Estimated by a model fitted to DFT

| Compound | Method | Remark | Interfacial work of separation [J m⁻²] |
|---|---|---|---|
| Fm-3m Ni(100) on P42/m PdS(001) | estimated r2SCAN+rVV10 | this method failed a lab check: work of separation | 2.92 |
| Pb (111)/IrO2 (101) interface | estimated r2SCAN+rVV10 | this method has passed no lab check, and failed one on pairs that react | 1.62 |